Machine-learning estimates, not calculations

monoclinic HfO2, N_O-V_Hf complex by ML-estimated HSE06 => charge-conserving binding energy for N_O(-1) + v_Hf(-1) → N_O–v_Hf(-2) 2.39 eV